Machine-learning estimates, not calculations

Fd-3m NdPt2(110) on Pm-3m LaMg(110)
functional: surrogate r²SCAN+rVV10
W_sep: 2.77 J/m2

Pnma SrCO3(100) on P63/mmc Na3P(0001)
functional: surrogate r²SCAN+rVV10
W_sep: 0.79 J/m2

Ag₂SiS₃ (001)/CdTe (110)
functional: surrogate r²SCAN+rVV10
W_sep: 0.28 J/m2

Ti₂O (101̄0)/Fe₂B (211)
functional: surrogate r²SCAN+rVV10
W_sep: 5.05 J/m2

Mo₂B (001)/HfTe₃ (001)
functional: surrogate r²SCAN+rVV10
W_sep: 2.48 J/m2

Imma BaAg2(011) on I-42d CuGaSe2(101)
functional: surrogate r²SCAN+rVV10
remark: this method failed a lab check: work of separation
W_sep: 1.24 J/m2

Nb₃Te (111)/Ge₂Sb₂Te₅ (0001)
functional: surrogate r²SCAN+rVV10
remark: this method failed a lab check: work of separation
W_sep: 2.49 J/m2

Cu₂GeTe₃ (010)/PdCoO₂ (011̄5)
functional: surrogate r²SCAN+rVV10
W_sep: 1.44 J/m2

AlP (111)A/InGaO₃ (101̄0)
functional: surrogate r²SCAN+rVV10
W_sep: 1.48 J/m2

Fm-3m Rh(111) on R-3m RbTbS2(10-11)
functional: surrogate r²SCAN+rVV10
remark: this method failed a lab check: work of separation
W_sep: 1.22 J/m2

CdBr₂ (0001) [4H polytype]/BaSe (100)
functional: surrogate r²SCAN+rVV10
W_sep: 0.26 J/m2

Cd(0001) on TiSi2(111) (C49 structure)
functional: surrogate r²SCAN+rVV10
remark: this method has passed no lab check, and failed one on pairs that react
W_sep: 1.22 J/m2

R-3c InF3(01-12) on Fd-3m MgAl2O4(111)
functional: surrogate r²SCAN+rVV10
W_sep: 1.41 J/m2

TaP (101)/AgAlTe₂ (101)
functional: surrogate r²SCAN+rVV10
remark: this method failed a lab check: work of separation
W_sep: 1.52 J/m2

Al (111)/CoGe₂ (111)
functional: surrogate r²SCAN+rVV10
W_sep: 1.87 J/m2

NbAs (001)/CuAlTe₂ (001)
functional: surrogate r²SCAN+rVV10
remark: this method failed a lab check: work of separation
W_sep: 2.46 J/m2

CdCN₂ (011̄2)/GaF₃ (011̄2)
functional: surrogate r²SCAN+rVV10
W_sep: 0.63 J/m2

La (111)/C (110) (diamond structure) interface
functional: surrogate r²SCAN+rVV10
remark: this method failed its lab check
W_sep: 3.91 J/m2

RbPrSe₂ (0001)/Li₃As (0001)
functional: surrogate r²SCAN+rVV10
W_sep: 0.46 J/m2

Pb(001) on Ta3N5(011) (pseudobrookite structure)
functional: surrogate r²SCAN+rVV10
remark: this method failed its lab check
W_sep: 0.71 J/m2

RuSb₂ (110)/HgCdTe₂ (100) [zincblende (110)]
functional: surrogate r²SCAN+rVV10
W_sep: 0.54 J/m2

BaCO₃ (101)/TmOI (001)
functional: surrogate r²SCAN+rVV10
W_sep: 0.23 J/m2

Fm-3m TiN(100) on Pm-3m VTc(100)
functional: surrogate r²SCAN+rVV10
W_sep: 5.38 J/m2

K₂PtCl₄ (001)/BeS (110)
functional: surrogate r²SCAN+rVV10
W_sep: 0.16 J/m2